| compound | functional | remark | estimated E_Tauc [eV] |
|---|---|---|---|
| amorphous Ge0.62Sb0.28Te0.1 | ML-r2SCAN with HSE06's shift | a learned potential made the glass; this method failed a lab check | 0.3 |